Machine-learning estimates, not calculations

compound & theory & remark & work of separation [J/m2] \\
\hline
P-3m1 Sm2O2S(0001) on Fm-3m Rb2PtCl6(111) & ML-predicted r2SCAN+rVV10 & - & 0.56 \\
orthorhombic PtSi (011) covered by tetragonal Sn (110) & ML-predicted r2SCAN+rVV10 & - & 1.52 \\
tetragonal CdAs2 (110) covered by cubic Ir3Ge7 (110) & ML-predicted r2SCAN+rVV10 & this method failed a lab check: work of separation & 1.24 \\
orthorhombic Sr3Sn2O7 (100) covered by tetragonal V8N (100) & ML-predicted r2SCAN+rVV10 & this method failed a lab check: work of separation & 1.6 \\
cubic MgPd (110) covered by L12 Ni3Si (100) & ML-predicted r2SCAN+rVV10 & - & 3.38 \\
tetragonal FePt (101) covered by hexagonal MnBi (10-10) & ML-predicted r2SCAN+rVV10 & - & 2.19 \\
tetragonal TiAlN2 (001) [rock salt (100)] covered by hexagonal LaCu2 (0001) & ML-predicted r2SCAN+rVV10 & - & 2.28 \\
cubic PtSn2 (111) covered by γ′-Cu3Al (100) & ML-predicted r2SCAN+rVV10 & - & 1.72 \\
C15 PrMg2 (111) covered by B27-TiB (101) & ML-predicted r2SCAN+rVV10 & - & 2.85 \\
P-3m1 TiSe2(0001) on I41md NbP(001) & ML-predicted r2SCAN+rVV10 & - & 2.3 \\
chalcopyrite AgGaTe2 (101) covered by tetragonal NbTe4 (100) & ML-predicted r2SCAN+rVV10 & this method failed a lab check: work of separation & 0.33 \\
tetragonal Pt3Ge (211) covered by hexagonal Ti2AlC (0001) & ML-predicted r2SCAN+rVV10 & - & 5.26 \\